Approximate values from a learned model for materials that may not exist.

crystal & space group & system & functional & remark & result \\
\hline
ML GaSe supported on graphite & - & - & ML-r2SCAN+rVV10 with HSE06 band edges & this method failed a lab check & electron injection barrier 1.20 eV \\
B1 Ta1 W1 & Cmcm, No. 63 & (001)-oriented surface & ML-r2SCAN & - & WF 4.04 eV \\
Pt7 Te1 & Fm3̄m, No. 225 & - & ML-r2SCAN & - & average linear thermal expansivity at T = 300 K 11.7 10⁻⁶/K \\
B2 K1 Nb1 O6 & Cmc2₁, No. 36 & - & ML-PBEsol & - & formation energy per atom -2.50 eV per atom \\
Rb3MnSc3S8 & R-3m & - & ML-r2SCAN+rVV10 & - & hole mass 0.85 m0 \\
NiSi₂–Ge(100) interface & - & - & ML-r2SCAN with HSE06 band edges & this method failed a lab check & electron injection barrier 0.57 eV \\
C1 Hf2 Ni1 & Cmcm, No. 63 & (151)-oriented surface & ML-r2SCAN & - & E_ads of CO (r2SCAN) -2.68 eV \\
Ge₀.₉₀₆₂₅Si₀.₀₉₃₇₅/Ge₀.₆₂₅Si₀.₃₇₅ interface, coherently strained to (001)-oriented Si₀.₁₅₆₂₅Ge₀.₈₄₃₇₅ & - & - & ML-HSE06+SOC & this method failed a lab check & Ec(Si₀.₃₇₅Ge₀.₆₂₅) - Ec(Si₀.₀₉₃₇₅Ge₀.₉₀₆₂₅) -0.21 eV \\
SrZnIrO5 & C2/c & Ir and Sr on each other's sites, charge: 0 & ML-r2SCAN & - & E_f (close antisite pair) 4.84 eV \\
melt-quenched amorphous Ca-Sc-O (cation ratio Ca:Sc = 51:49) & - & - & ML-r2SCAN+rVV10 & a learned potential made the glass & density 3.34 g cm⁻³ \\
InTaO₄(010) (wolframite type)/Ta(110) interface & - & - & ML-r2SCAN+rVV10 & this method failed a lab check & separation work 2.76 J m⁻² \\
In₀.₆₂₅Al₀.₁₈₇₅Ga₀.₁₈₇₅As/In₀.₀₆₂₅Ga₀.₉₃₇₅As₀.₇₅P₀.₂₅ interface, coherently strained to (001)-oriented GaAs & - & - & ML-HSE06+SOC & this method failed a lab check & Ev(In₀.₆₂₅Al₀.₁₈₇₅Ga₀.₁₈₇₅As) - Ev(In₀.₀₆₂₅Ga₀.₉₃₇₅As₀.₇₅P₀.₂₅) 0.20 eV \\
InP/In₀.₈₇₅Ga₀.₁₂₅As₀.₁₂₅P₀.₈₇₅ interface, coherently strained to (001)-oriented GaAs & - & - & ML-HSE06+SOC & this method failed a lab check & Ec(In₀.₈₇₅Ga₀.₁₂₅As₀.₁₂₅P₀.₈₇₅) - Ec(InP) -0.02 eV \\
ML Bi₂Se₃ supported on ZrSiS & - & - & ML-r2SCAN+rVV10 & - & rigid work of separation 0.30 J m⁻² \\
Sr3SnSe4 & Pmm2 & - & ML-r2SCAN+rVV10 & - & bulk modulus 44.5 GPa \\
amorphous Bi66Sb34 oxide & - & - & ML-r2SCAN+rVV10 & a learned potential made the glass & ΔE_form -1.38 eV per atom \\